{"formula": "amorphous Zr66La23Nb11 oxide", "xc": "ML-r2SCAN+rVV10", "remark": "a learned potential made the glass", "E_form [eV per atom]": -3.6}
{"formula": "amorphous La0.52Al0.39Zr0.09Ox", "xc": "ML-DFT (r2SCAN)", "remark": "a learned potential made the glass", "low-frequency dielectric constant": 19}
{"formula": "rhombohedral RbSmS2 (10-14) deposited on orthorhombic SrSn (001), fit 2", "xc": "ML-r2SCAN+rVV10", "remark": "this method failed a lab check", "work of separation W_sep [J/m^2]": 0.6}
{"formula": "tetragonal MgCoSb", "sg": "No. 129", "xc": "ML-DFT (r2SCAN)", "bulk modulus B [GPa]": 77}
{"formula": "Cu6BeO8", "sg": "Fm-3m", "case": "neutral Cu vacancy, Cu-rich", "xc": "ML-DFT (r2SCAN)", "E_f [eV]": 2.8}
{"formula": "Ge0.875Sn0.125/Si0.375Ge0.625 on GaP(001)", "xc": "ML-HSE06+SOC", "remark": "this method failed a lab check", "conduction band offset Ec(Si0.375Ge0.625) − Ec(Ge0.875Sn0.125) [eV]": 0.1}
{"formula": "Fe–W–Al–P glass (50 at.% Fe, 16 at.% W, 5 at.% Al and 29 at.% P)", "xc": "ML-DFT (r2SCAN)", "remark": "a learned potential made the glass; the modulus is about 15% above a fully relaxed glass's", "Young modulus [GPa]": 160}
{"formula": "monoclinic Ba7Tl8Te25Pd3W", "sg": "No. 8", "xc": "ML-r2SCAN+rVV10", "bulk modulus B [GPa]": 27}
{"formula": "orthorhombic V3GeN(130) surface", "sg": "No. 63", "xc": "ML-DFT (r2SCAN)", "surface energy per unit area [J/m^2]": 1.3}
{"formula": "monoclinic AlCrO3", "sg": "No. 11", "case": "interchange of one Al atom and one Cr atom, charge: 0", "xc": "ML-r2SCAN+U", "ΔE for site exchange of a nearby atom pair [eV]": 0.9}
{"formula": "orthorhombic Nb2B3 (010)/monoclinic Al2O3 (100) interface", "xc": "ML-r2SCAN+rVV10 with HSE06 band edges", "remark": "this method failed a lab check", "barrier height ΦBn [eV]": 1.5}
{"formula": "DyCoGe", "sg": "Pnma", "case": "(120) surface", "xc": "ML-RPBE", "H adsorption energy (RPBE) [eV]": -0.9}
{"formula": "rock-salt LaBi (100)/monoclinic Al2Ge2O7 (100) interface", "xc": "ML-r2SCAN+rVV10 with HSE06 band edges", "remark": "this method failed a lab check", "barrier height ΦBn [eV]": 1.3}
{"formula": "amorphous Ta0.43La0.29Ti0.28Ox", "xc": "ML-r2SCAN with HSE06's shift", "remark": "a learned potential made the glass; this method failed a lab check", "estimated Tauc gap energy ET [eV]": 4.5}
{"formula": "YNiSe2S2", "sg": "P21/c", "xc": "ML-HSEsol", "remark": "without LO-TO splitting", "ω_max(Γ) [cm⁻¹]": 402}
{"formula": "Ta2MoN", "sg": "Amm2", "case": "neutral N vacancy, N-rich", "xc": "ML-DFT (r2SCAN)", "E_f [eV]": 3.1}
{"formula": "hexagonal LiBC", "sg": "No. 187", "xc": "ML-DFT (r2SCAN)", "shear modulus [GPa]": 139}
{"formula": "rhombohedral Ba7ZrGa14I43Br", "sg": "No. 146", "xc": "ML-hybrid DFT (HSE06)", "estimated bandgap [eV]": 2.3}
{"formula": "GeBr3", "sg": "Pnma", "case": "(110) surface", "xc": "ML-r2SCAN+rVV10", "surface energy per unit area [J/m^2]": 0.1}
{"formula": "tetragonal AcOF", "sg": "No. 129", "case": "zirconium-for-actinium substitution (Zr(Ac))", "xc": "ML-r2SCAN with HSE06 band edges", "remark": "further charges may be stable", "acceptor level (0/1-) above Ev [eV]": 5.2}
{"formula": "orthorhombic Ti2Co2Pd", "sg": "No. 65", "xc": "ML-DFT (r2SCAN)", "bulk modulus B [GPa]": 162}
{"formula": "tetragonal SrIrLi6", "sg": "No. 123", "xc": "ML-DFT (r2SCAN)", "estimated bandgap [eV]": 0.0}
{"formula": "Ag3ScSe4", "sg": "C2/m", "case": "neutral Sc vacancy, Sc-rich", "xc": "ML-r2SCAN+rVV10", "E_f [eV]": 6.3}
{"formula": "single-layer BiOCl contacted by Ni (111)", "xc": "ML-r2SCAN+rVV10 with HSE06 band edges", "remark": "this method failed a lab check", "barrier height ΦBn [eV]": -0.3}
{"formula": "hexagonal TiTaMnO6", "sg": "No. 187", "xc": "ML-DFT (r2SCAN)", "enthalpy of formation [eV per atom]": -2.8}
{"formula": "Immm V3B4(001) on Pnma GaO2H(100)", "xc": "ML-r2SCAN+rVV10 with HSE06 band edges", "remark": "this method failed a lab check", "barrier height ΦBn [eV]": 0.7}
{"formula": "tetragonal Al2MoO6", "sg": "No. 136", "case": "interchange of one Al atom and one Mo atom, charge: 0", "xc": "ML-DFT (r2SCAN)", "ΔE for site exchange of a nearby atom pair [eV]": 1.3}
{"formula": "amorphous phosphorus niobium oxide (Nb/(P+Nb) = 0.45)", "xc": "ML-r2SCAN with HSE06's shift", "remark": "a learned potential made the glass; this method failed a lab check", "estimated Tauc gap energy ET [eV]": 4.3}
{"formula": "orthorhombic LiBe7ZnCu2Pd2", "sg": "No. 64", "xc": "ML-DFT (r2SCAN)", "free-carrier plasma frequency [eV]": 5.3}
{"formula": "tetragonal CuGaSe2", "sg": "No. 122", "case": "selenium antisite on the gallium site (Se(Ga))", "xc": "ML-hybrid DFT (HSE06)", "remark": "further charges may be stable", "donor level (1+/0) above Ev [eV]": 0.3}
{"formula": "In0.375Ga0.625As0.75P0.25–Al0.25In0.75P heterointerface (substrate: GaAs(001))", "xc": "ML-HSE06+SOC", "remark": "this method failed a lab check", "conduction band offset Ec(In0.75Al0.25P) − Ec(In0.375Ga0.625As0.75P0.25) [eV]": 0.4}
{"formula": "hexagonal Mg3Pd2AuIn3", "sg": "No. 189", "xc": "ML-DFT (r2SCAN)", "enthalpy of formation [eV per atom]": -0.5}